Machine-learning estimates, not calculations

[ML-predicted r2SCAN+rVV10] hexagonal PtSb(10-11) on top of monoclinic TaSe3(10-1): work of interfacial separation = 0.6 J/m^2
[ML-predicted r2SCAN+rVV10] L12 NbRh3(110) on top of orthorhombic Nb2C(011): work of interfacial separation = 3.77 J/m^2
[ML-predicted r2SCAN+rVV10] R-3m CdCN2(11-20) on Pbcn MgTe2O5(010): work of interfacial separation = 0.87 J/m^2
[ML-predicted r2SCAN+rVV10] I41/amd HfSiO4(110) on Pmmm KAuO2(010): work of interfacial separation = 0.32 J/m^2
[ML-predicted r2SCAN+rVV10] R-3m CaCN2(11-20) on Pnnm RuSb2(010): work of interfacial separation = 0.45 J/m^2
[ML-predicted r2SCAN+rVV10] hexagonal Be(10-10) on top of hexagonal Co(10-11): work of interfacial separation = 4.43 J/m^2
[ML-predicted r2SCAN+rVV10] Ni(001) on top of CaTiO3(001) (orthorhombic perovskite structure) (remark: this method failed a lab check: a work of adhesion's change between two substrates): work of separation (WoS) = 1.6 J/m^2
[ML-predicted r2SCAN+rVV10] Pm-3m TmMg(110) on Pm-3m Mg3NF3(100) (remark: this method failed a lab check: work of separation): work of interfacial separation = 1.19 J/m^2